Predictions of a model fitted to DFT (not first-principles results):

PtTe$_{4}$ [P4/m]
functional: ML-r²SCAN+rVV10
shear modulus: 20.8 GPa